Machine-learning estimates, not calculations

monoclinic ZrO2, 1NN complex of one P atom in place of a host Zr atom with substitutional Ca on the Zr site by surrogate HSE06 (remark: shallow levels aren't counted) → position of the +1/-1 level above the VBM 1.32 eV
wurtzite GaN, yttrium substituting for gallium beside a hafnium atom occupying a gallium site by ML-estimated HSE06 → binding energy (positive if they attract) (Fermi level at the valence band's top) 0.07 eV
alpha-quartz SiO2 (P3221), single N atom replacing O paired with one Be atom in place of a host Si atom at nearest-neighbour distance by estimated HSE06 (remark: shallow levels aren't counted) → location of ε(+1/0) above the valence band edge 2.08 eV
4H-SiC, single Sr atom replacing Si in the first coordination shell of Ge on the C sublattice by ML-HSE06 (remark: shallow levels aren't counted) → transition level above valence band (+2/+1) 0.53 eV
alpha-Al2O3, Be on the Al sublattice paired with the F-on-O substitution at nearest-neighbour distance by ML-HSE06 (remark: shallow levels aren't counted) → transition level for 0/-2 relative to the VBM 7.96 eV
polar orthorhombic HfO2, single N interstitial in the first coordination shell of a single Se atom replacing O by ML-predicted HSE06 (remark: shallow levels aren't counted) → (-2/-3) level measured from the valence band maximum 5.81 eV
crystalline InGaZnO4, with Ga and Zn ordered in rows, B on the In site next to a V_In vacancy by surrogate HSE06 → reaction energy gain for B_In(0) + v_In(-2) → B_In–v_In(-2) 0.73 eV
wurtzite AlN, nearest-neighbor pair of Re substituting for Al and Mg replacing an Al atom by ML-predicted HSE06 (remark: shallow levels aren't counted) → position of the -1/-2 level above the VBM 5.12 eV
bulk 2H-WS2, mobile interstitial Cr [+1] by ML-r2SCAN → kinetic barrier to long-range diffusion 0.96 eV
diamond cubic Si (Fd-3m), substitutional Br on the Si site with an interstitial Cr atom as its nearest neighbour by estimated HSE06 → neutral complex dissociation energy 1.21 eV
β-Si3N4 (P63/m), missing N atom next to a Mn_i interstitial by estimated HSE06 (remark: shallow levels aren't counted) → energy of the -2/-3 transition above the valence band top 5.63 eV
bixbyite Y2O3, substitutional Lu on the Y sublattice beside Hf replacing an Y atom by ML-HSE06 → binding energy (attraction positive) for Hf_Y(-1) + Lu_Y(0) → Hf_Y–Lu_Y(-1) 0.16 eV
cubic BN, vacant N site with the Nb_B substitutional defect as its nearest neighbour by estimated HSE06 (remark: shallow levels aren't counted) → transition level below conduction band (+3/+2) 4.57 eV
HfZrO4 (Pc), P on Zr's site next to a vacancy of Hf, an ordered alloy by ML-HSE06 (remark: shallow levels aren't counted) → position of the -5/-7 level above the VBM 5.54 eV
zircon, ZrSiO4, substitutional Ag on the Zr sublattice next to substitutional Fe on the Zr sublattice by surrogate HSE06 → pair binding energy (Ag_Zr(0) + Fe_Zr(+1) → Ag_Zr–Fe_Zr(+1)) 0.37 eV
Ge (Fd-3m), Hf_int in charge state +2, diamond-cubic by estimated HSE06 → hopping barrier for long-range diffusion 1.6 eV
zinc-blende GaAs (F-43m), single Ca atom replacing Ga and one Ti atom in place of a host Ga atom side by side by ML-HSE06 → binding energy, neutral complex from neutral partners 1.08 eV